Estimated by a model fitted to DFT

1. I4/mcm V5Si3(110) on Fddd Sc2Te3(001): surrogate r2SCAN+rVV10 (remark: this method failed a lab check: work of separation) work per unit area to separate the interface into two free surfaces 1.8 J m-2
2. PtTe2(0001)/RbBr(100): surrogate r2SCAN+rVV10 (remark: this method failed a lab check: work of separation) work per unit area to separate the interface into two free surfaces 0.2 J m-2
3. Fm-3m LaS(100) on P63mc MoN(10-10): surrogate r2SCAN+rVV10 work per unit area to separate the interface into two free surfaces 2.1 J m-2
4. Ta(110) coating on N-terminated tungsten carbide-structured TaN(10−12): surrogate r2SCAN+rVV10 (remark: this method has passed no lab check, and failed one on pairs that react) reversible work per unit area to separate the interface into two free surfaces 4.5 J m-2
5. V3Si(100)/BeTe(110): surrogate r2SCAN+rVV10 (remark: this method failed a lab check: work of separation) work per unit area to separate the interface into two free surfaces 1.6 J m-2
6. Pnnm CuSe2(010) on Cmc21 Bi2SiO5(100): surrogate r2SCAN+rVV10 (remark: this method failed a lab check: work of separation) work per unit area to separate the interface into two free surfaces 0.4 J m-2
7. HfMo2(110)/PrMg(110): surrogate r2SCAN+rVV10 work per unit area to separate the interface into two free surfaces 3 J m-2
8. P63/mmc Re(10-11) on Fm-3m Rh(111): surrogate r2SCAN+rVV10 work per unit area to separate the interface into two free surfaces 5.6 J m-2
9. Sr(0001)/BaMg2Sb2(0001): surrogate r2SCAN+rVV10 (remark: this method failed a lab check: work of separation) work per unit area to separate the interface into two free surfaces 0.9 J m-2
10. Mo3B2(110)/NbSe3(001): surrogate r2SCAN+rVV10 work per unit area to separate the interface into two free surfaces 3 J m-2
11. Ce(001) coating on MoB(112): surrogate r2SCAN+rVV10 (remark: this method has passed no lab check, and failed one on pairs that react) reversible work per unit area to separate the interface into two free surfaces 3.4 J m-2
12. P-62m Pd2Si(10-10) on I-42d MgGeAs2(110): surrogate r2SCAN+rVV10 (remark: this method failed a lab check: work of separation) work per unit area to separate the interface into two free surfaces 1.7 J m-2
13. Nb2C(100)/TmIn3(100): surrogate r2SCAN+rVV10 work per unit area to separate the interface into two free surfaces 3.1 J m-2
14. Cmcm VB(010) on P63/mmc Cr2AlC(10-10): surrogate r2SCAN+rVV10 work per unit area to separate the interface into two free surfaces 3.9 J m-2
15. cubic GeTe(100)/In4Sn3O12(001): surrogate r2SCAN+rVV10 work per unit area to separate the interface into two free surfaces 1 J m-2
16. Sc2C(0001)/Rb2Te(111): surrogate r2SCAN+rVV10 (remark: this method failed a lab check: work of separation) work per unit area to separate the interface into two free surfaces 0.6 J m-2